Estimates, from a fitted model

Columns: ML-estimated highest zone-centre phonon frequency [cm⁻¹]; ML-estimated volume per atom [Å³]; ML-estimated melting point [K]; ML-estimated volume modulus [gigapascals]
CaP6 | 529 20.8 1037 41
SbPbO3 | 676 15.29 1285 70
AgP2BiO6 | 1113 13.99 1017 58
Ba2RbIO6 (Fm-3m) | 725 16.68 1665 78
P2IrO7 | 1230 12.33 1087 58
LiNbSe2O7 (Cmcm) | 954 13.39 1003 39
Sc4NdGe4 | 290 20.7 1869 90
Tb2W2O7 | 711 12.46 2093 170
Ta2EuS6 | 396 21.9 1528 54
Ca2NiSi2O7 | 1031 12.57 1798 110
BaSi8 | 472 19.41 1336 80
InS3Si (R-3) | 607 22.1 1079 37
AlRuAu4O9 | 760 12.25 1221 140
CrBi5O12 (R-3m) | 806 14.78 1131 68
YbZn2Sn2 (I4/mmm) | 189 22.9 966 56
BaLa2Se4S2 | 326 27.2 1439 46